Surrogate-model predictions

compound & theory & remark & result \\
\hline
Fm-3m Co(111) on top of Pm-3m MgAu(110) & surrogate r2SCAN+rVV10 & - & separation work 2.75 J/m^2 \\
R-3m PtCoO2(11-20) on Ccce AuSn4(001) & surrogate r2SCAN+rVV10 & - & separation work 1.77 J/m^2 \\
P6$_{3}$/mmc Dy(10-11) on top of P6$_{3}$/mmc WS$_{2}$(0001) & surrogate r2SCAN+rVV10 & this method failed a lab check: work of separation & separation work 1.46 J/m^2 \\
P6$_{3}$/mmc Ta$_{2}$GaC(0001) on top of P6$_{3}$/mcm Y$_{5}$Si$_{3}$(10-10) & surrogate r2SCAN+rVV10 & - & separation work 3.78 J/m^2 \\
Pm-3m YbHg(110) on top of I4/mcm Co$_{2}$B(110) & surrogate r2SCAN+rVV10 & - & separation work 3.19 J/m^2 \\
Pt(001) on InTaO4(−111) (wolframite structure) & surrogate r2SCAN+rVV10 & this method failed a lab check: a work of adhesion's change between two substrates & ideal work of separation (W$_{sep}$) 1.28 J/m^2 \\
R-3m Bi$_{3}$Se$_{4}$(0001) on top of P6$_{3}$/mmc Ti$_{3}$Al(10-10) & surrogate r2SCAN+rVV10 & - & separation work 2.92 J/m^2 \\
F-43m YNiBi(100) on top of P4$_{2}$/mnm ZnSb$_{2}$O$_{6}$(100) & surrogate r2SCAN+rVV10 & - & separation work 2.46 J/m^2 \\
Pm-3m TmTl(111) on Fddd TiGe2(010) & surrogate r2SCAN+rVV10 & - & separation work 2.67 J/m^2 \\
Fd-3m Ti$_{2}$C(111) on top of Fm-3m Ir(111) & surrogate r2SCAN+rVV10 & - & separation work 6.27 J/m^2 \\
P6$_{3}$mc BeO(10-10) on top of P2$_{1}$2$_{1}$2$_{1}$ BeO$_{2}$H$_{2}$(001) & surrogate r2SCAN+rVV10 & - & separation work 1.16 J/m^2 \\
Fm-3m Ca(110) on top of P6$_{3}$/mcm Hf$_{5}$Ge$_{3}$(10-10) & surrogate r2SCAN+rVV10 & - & separation work 1.82 J/m^2 \\